Estimates, from a fitted model

For each compound: ML-estimated Debye θ [K]; ML-estimated hardness [GPa]; ML-estimated enthalpy of formation [eV atom⁻¹]; ML-estimated Young's modulus [GPa]; ML-estimated total thermal conductivity [W m⁻¹ K⁻¹]
PbGe2(BO4)2: 430 6.7 -2.1 120 2.54
IrRh8: 470 1.2 0.01 390 132
Ba3Pr3Co13Si6: 290 7.1 -0.44 100 9.8
O10Ta3Te: 420 10 -2.6 210 3.09
Cs6I4O (R-3c): 100 0.59 -1.6 16 0.480
Nb5BAu2: 290 9 -0.27 220 11.3
PrBi12Ru4: 170 2.2 -0.13 80 1.63
YGaP2 (No. 129): 340 6.4 -1.0 80 4.79
Ta0.9Zr0.1: 250 2.1 -0.04 170 29.8
Zr2P: 370 10 -1.2 200 12.9
CrC2Rh2 (No. 9): 430 10 -0.02 240 10.3
NdCo2Sn2: 300 4.3 -0.43 130 20.7
Tb6CoTe2: 200 3.0 -0.8 79 1.79
LuAl2S5: 350 3.9 -1.7 90 2.22
LuCoB4: 650 22 -0.65 390 26.4
MoRhSi: 440 9 -0.59 300 9.8
Lu3Al2: 240 4.6 -0.44 100 5.4
Yb7O4: 250 3.8 -2.4 100 2.32
Sc2Zr2O7: 640 13 -3.8 250 2.49
KBeGa3O6: 440 8 -2.4 110 3.99
SrSiAs2: 250 5.0 -0.73 62 3.55
Cs0.7Rb0.3Br: 140 0.16 -2.1 21 0.74
Ge2Zn: 300 3.9 0.02 90 24.0
KPt2S2: 160 2.1 -0.65 37 7.0
Al6Sn5: 290 2.6 0.00 76 6.2
LaAs0.94P0.06FeO0.85: 310 4.5 -1.9 110 3.32
PdGe5: 310 4.3 -0.15 110 19.6
Sr5In4Bi5: 150 1.4 -0.67 46 4.27
Sr2CuTe0.12Mo0.88O6 (No. 87): 380 7.5 -2.4 140 2.27
AuGe3Pd: 230 3.6 -0.19 80 25.1
LuGeZn (No. 186): 290 4.0 -0.63 120 13.4
Ba3ZnPtO6: 320 6.1 -2.2 120 1.26